About these data: all values are estimated by a machine-learned model of the named method and are neither calculated nor measured. Some random noise has been added.

The ML-predicted HSE06 functional places the binding energy of the complex (isolated defects minus complex) for neutral defects for the silver-iron pair (Ag$_\text{i}$–Fe$_\text{i}$) in cubic yttrium sesquioxide at 0.9 eV.
For the E_bind (energy cost of separating the pair) for neutral pair from neutral constituents of an interstitial Cl atom neighboring an interstitial Nb atom in zincblende indium(III) phosphide (No. 216), ML-predicted HSE06 yields about 1.0 eV.
For a system consisting of cadmium at the zinc position paired with sodium at the zinc position in zinc blende ZnTe, the ML-predicted HSE06 E_bind (energy released on pairing) for neutral pair from neutral constituents is 0.52 eV.
With the ML-predicted HSE06 functional, the pair binding energy for neutral defects (isolated defects minus complex) for Si_O–Cr_Ge in rutile GeO2 works out to -0.04 eV.
The predicted pair binding energy (positive means attraction) for neutral pair from neutral constituents for a lithium substitutional on silicon neighboring an interstitial zinc atom in 4H-silicon carbide, using ML-predicted HSE06, is about 7.0 eV.
Checked the ML-predicted HSE06 association energy (energy cost of separating the pair) for neutral defects for In on Hf's site next to P on Hf's site in monoclinic HfO2 (P21/c) and got 5.5 eV.
The binding energy (> 0 is attractive) for neutral defects for a nearest-neighbor Nb(i)–Sb(Se) pair in cubic ZnSe, according to ML-predicted HSE06, is 3.2 eV.
This section concerns a Fe$_{\mathrm{i}}$-Ni$_{\mathrm{i}}$ pair in red copper oxide (Pn$\bar{3}$m, cubic), whose association energy for neutral pair from neutral constituents (isolated defects minus complex) in ML-predicted HSE06 is 1.7 eV.
For reference, the ML-predicted HSE06 pairing energy (neutral defects, > 0 is attractive) for interstitial W complexed with Pd incorporated on the Sc sublattice in C-type scandium sesquioxide is 2.8 eV.
Note on N on O's site next to vanadium on Ti's site in rutile TiO2 (P42/mnm): pair binding energy for neutral pair from neutral constituents (energy released on pairing) with ML-predicted HSE06 is about 2.53 eV.
The binding energy of the complex for neutral defects (energy released on pairing) obtained with ML-predicted HSE06 for a pair made of Ge on the Hf site and Pd on the Hf site (GeHf–PdHf) in monoclinic ordered Hf<sub>0.5</sub>Zr<sub>0.5</sub>O<sub>2</sub> (Pc, No. 7, an ordered alloy) is about 0.8 eV.
The binding energy (positive if they attract) (between neutral defects) obtained with ML-predicted HSE06 for the O–S complex (O_i–S_C) in diamond (carbon) is 3.56 eV.
In this work, the binding energy Eb for neutral defects (positive = bound) for the Na-Fe pair (Na_i–Fe_Zn) in zinc telluride ZnTe at the ML-predicted HSE06 level is 0.7 eV.
The binding energy Eb (neutral defects, isolated defects minus complex) that ML-predicted HSE06 assigns to the Bi–Ga complex (Bi_La–Ga_La) in hexagonal lanthanum oxide is 1.1 eV.
Within the ML-predicted HSE06 approximation, the binding energy for neutral defects (> 0 is attractive) for the complex formed by a calcium dopant on a beryllium site and an antimony dopant on an oxygen site (CaBe–SbO) in wurtzite beryllium monoxide takes the value -0.95 eV.
Entry for P replacing O next to Cl replacing O in cuprite cuprous oxide: ML-predicted HSE06 complex binding energy (neutral defects, positive = bound) = about 2.37 eV.
System: the (Ag_Cu–O_i) defect complex in cuprite red copper oxide; functional: ML-predicted HSE06; complex binding energy for neutral defects (positive means attraction): about -0.10 eV.
